# Output of a DFT surrogate for possibly hypothetical materials

Compound  Space group  System  Method  Remark  Result
Ti$_7$Mn$_2$O$_{16}$  R-3  Mn–Ti antisite pair, charge: 0  ML-r²SCAN  -  site-exchange energy for two neighboring atoms 0.3 eV
Bi16Sn15WO56  P-1  -  ML-r²SCAN  -  static k value 34
HfIn$_2$O$_5$  Cmc2$_1$  at 300 kelvin  ML-r²SCAN  -  isotope-pure lattice thermal conductivity (LTC) 7 W/m-K
Y4GaCBi  Cmcm  (010) surface  ML-r²SCAN  -  vacuum work function 3.1 eV
SrZr0.25Hf0.75O3/Ba0.5Pb0.5HfO3 on KTa0.25Nb0.75O3(001)  -  -  an ML model of a dielectric-dependent hybrid + SOC  this method failed a lab check  conduction-band offset (Ba$_{0.5}$Pb$_{0.5}$HfO$_3$ minus SrZr$_{0.25}$Hf$_{0.75}$O$_3$) -1.4 eV
BaSnW2O6  Amm2  -  ML-r2SCANh  -  optical dielectric constant 6.1
Ta$_2$Se/monolayer PdSe$_2$  -  -  ML-r2SCAN+rVV10 with HSE06 band edges  this method failed a lab check  E$_c$ − E$_F$ at the interface 0.6 eV
SnRhCoTi  F-43m  -  ML-r²SCAN  -  bulk modulus 182 GPa
Zn$_2$Mg$_6$La  P4/mmm  (113) surface  ML-r²SCAN  -  vacuum work function 3.6 eV
amorphous SiO$_2$/HfO$_2$ with a mixed-oxide dipole layer (50% Ba, 50% U)  -  -  ML-r²SCAN  a learned potential made the glass; this method failed a lab check; the HfO2 is largely crystalline  threshold voltage shift ΔV$_{th}$ -0.60 V
Li$_2$S  Fm-3m  -  ML-HSE06  -  heat of formation -1.5 eV atom⁻¹
Cs8TeSe3  Pm-3m  Se on Te's site  ML-r2SCAN with HSE06 band edges  further charges may be stable  E(+/0) - E$_{VBM}$ 0.2 eV